Estimates for ideal, clean interfaces

Task: estimate the surrogate r²SCAN+rVV10 result for I41/amd Mo2N(001) on Fm-3m LaMg3(110).
Answer: work per unit area to separate the interface into two free surfaces 2.58 J/m2

Q: What does surrogate r²SCAN+rVV10 give for the cubic YIr2(110)/cubic Si(110) interface (remark: this method failed a lab check: work of separation)?
A: The work per unit area to separate the interface into two free surfaces is 4.33 J/m2.

Q: What does surrogate r²SCAN+rVV10 give for the monoclinic TaSe3(001)/cubic LaSn3(100) interface?
A: The work per unit area to separate the interface into two free surfaces is 1.43 J/m2.

Task: estimate the surrogate r²SCAN+rVV10 result for I4/mmm Sr2TiO4(001) on I-42d CaGeN2(001).
Answer: work per unit area to separate the interface into two free surfaces 1.76 J/m2